Machine-learning estimates, not calculations

We ran ML-predicted r2SCAN+rVV10 on a tetragonal NbRu (101)/cubic LuPd (100) junction and found that its work of interfacial separation is 3.5 J/m2.

When P6/mmm TiB2(0001) on P-4m2 Si3Ge(210) [diamond structure (310)] is calculated with ML-predicted r2SCAN+rVV10 (remark: this method failed a lab check: work of separation), the work of interfacial separation is 3.95 J/m2.

We ran ML-predicted r2SCAN+rVV10 on C2/c LiTa3O8(110) on P41212 SiO2(001) and found that its work of interfacial separation is 1.93 J/m2.

We ran ML-predicted r2SCAN+rVV10 on Fm-3m HfO2(110) on C2/c BiO2(100) and found that its work of interfacial separation is 1.4 J/m2.

We ran ML-predicted r2SCAN+rVV10 on I4/mmm NbGa3(001) on P-3m1 AgScSe2(10-10) (remark: this method failed a lab check: work of separation) and found that its work of interfacial separation is 1.62 J/m2.

When an orthorhombic Mo$_{2}$C (101)/monoclinic ZnV$_{2}$O$_{6}$ (10$\bar{1}$) junction is calculated with ML-predicted r2SCAN+rVV10 (remark: this method failed a lab check: work of separation), the work of interfacial separation is 2.1 J/m2.

We ran ML-predicted r2SCAN+rVV10 on a cubic RbF (100)/SiO$_{2}$ (001) (P4$_{1}$2$_{1}$2) junction and found that its work of interfacial separation is 1.07 J/m2.

We ran ML-predicted r2SCAN+rVV10 on a fluorite-type PtIn$_{2}$ (111)/cubic FeNi$_{3}$ (111) junction and found that its work of interfacial separation is 2.4 J/m2.

When a cubic LaB$_{6}$ (111)/cubic LaSe (100) junction is calculated with ML-predicted r2SCAN+rVV10, the work of interfacial separation is 1.17 J/m2.

When a cubic FeRh (100)/tetragonal SnO$_{2}$ (101) junction is calculated with ML-predicted r2SCAN+rVV10 (remark: this method failed a lab check: work of separation), the work of interfacial separation is 3.52 J/m2.

We ran ML-predicted r2SCAN+rVV10 on Fddd SrN6(001) on P-3m1 ZrS2(0001) and found that its work of interfacial separation is 0.16 J/m2.

When a body-centered cubic Nb (111)/trigonal SrMg$_{2}$Sb$_{2}$ (0001) junction is calculated with ML-predicted r2SCAN+rVV10 (remark: this method failed a lab check: work of separation), the work of interfacial separation is 2.51 J/m2.

When a cubic CoCr$_{2}$O$_{4}$ (100)/cubic Li$_{2}$S (110) junction is calculated with ML-predicted r2SCAN+rVV10, the work of interfacial separation is 1.68 J/m2.

When Pm-3m NbIr3(110) on Cmc21 BaZnF4(110) is calculated with ML-predicted r2SCAN+rVV10 (remark: this method failed a lab check: work of separation), the work of interfacial separation is 1.84 J/m2.

We ran ML-predicted r2SCAN+rVV10 on a pyrite-type PdSb$_{2}$ (111)/cubic HoTl (111) junction and found that its work of interfacial separation is 2.71 J/m2.

We ran ML-predicted r2SCAN+rVV10 on a tetragonal TaAs (001)/pyrochlore Bi$_{2}$Ru$_{2}$O$_{7}$ (100) junction and found that its work of interfacial separation is 3.33 J/m2.